# Properties predicted by machine learning for materials that may not exist

ML-r2SCAN+rVV10 shifted to the HSE06 gap gives HgH₂F₁₄Sb₂ (P1̄) an onset of direct absorption at 1 per μm of 6.04 eV. ML-r2SCAN shifted to the HSE06 gap predicts that Rb₃La₂Tl₃H₆PtO₁₄ (P1̄) has an onset of direct absorption at 1 per μm of 2.94 eV.